Estimates for ideal, clean interfaces

Within estimated r²SCAN+rVV10, cubic TiIr3(111)/cubic ScPt(111) is found to have a work of separation W_sep of 3.77 J m-2. hexagonal Tc(10-10)/tetragonal Nb3B2(111) was studied in estimated r²SCAN+rVV10, where its work of separation W_sep equals 5.63 J m-2. Within estimated r²SCAN+rVV10, cubic Laves phase ScNi2(100)/NaCl-type PaN(100) is found to have a work of separation W_sep of 3.37 J m-2. Within estimated r²SCAN+rVV10, cubic LuMg(100)/orthorhombic Pd3S(001) is found to have a work of separation W_sep of 4.74 J m-2. Within estimated r²SCAN+rVV10, cubic PdCu3(110)/413 MAX phase AlTi4N3(0001) is found to have a work of separation W_sep of 4.47 J m-2. Within estimated r²SCAN+rVV10, cubic KCl(110)/trigonal Te(10-10) is found to have a work of separation W_sep of 0.25 J m-2. hexagonal NbAu2(10-11)/cubic MgTe2(110) was studied in estimated r²SCAN+rVV10 (remark: this method failed a lab check: work of separation), where its work of separation W_sep equals 1.59 J m-2. Within estimated r²SCAN+rVV10, orthorhombic HfSi2(010)/corundum-type Cr2O3(01-12) (remark: this method failed a lab check: work of separation) is found to have a work of separation W_sep of 2.96 J m-2.